Machine-learning estimates, not calculations

Q: What does ML-predicted HSE06 give for the first-neighbour pair formed by substitutional N on the Si site and one Zn atom in place of a host C atom in 4H-SiC in P63mc (remark: shallow levels aren't counted)?
A: The +2/+1 charge-state transition energy above the VBM is 0.01 eV.

Q: What does estimated HSE06 hybrid DFT give for vanadium at an interstitial site next to a missing hafnium atom in baddeleyite-type hafnium oxide (remark: shallow levels aren't counted)?
A: The transition level ε(+2/+3) measured from the VBM is 0.5 eV.

Q: What does ML-predicted HSE06 give for a complex of Na substituting for Zr and a V_Zr vacancy in Hf0.5Zr0.5O2 in hafnia's polar orthorhombic form, with Hf and Zr in alternate (001) planes (remark: shallow levels aren't counted)?
A: The 0/-1 ionization level above the VBM is 0.96 eV.